Output of a DFT surrogate for materials that may not exist.

## interface of β-Al₀.₅In₀.₂₅Ga₁.₂₅O₃ with β-(Al₀.₇₅In₀.₂₅)₂O₃ grown on β-In₀.₅Ga₁.₅O₃(010)
an ML model of a dielectric-dependent hybrid + SOC results
remark: this method failed a lab check
VBO (β-Al₀.₅In₀.₂₅Ga₁.₂₅O₃ relative to β-Al₁.₅In₀.₅O₃): 0.35 eV

## Co₃Sb(PO₄)₄ [I2₁2₁2₁, orthorhombic]
ML-r²SCAN+U results
effective mass of electrons: 12.8 mₑ

## In₃AlSb₄ [P-43m, cubic], Vac_Sb⁰, under antimony-rich conditions
ML-r²SCAN+rVV10 results
defect formation energy: 2.98 eV

## Bi7Al3Ti3O21 [Cm]
ML-HSE06 hybrid DFT results
predicted electronic band gap: 3.48 eV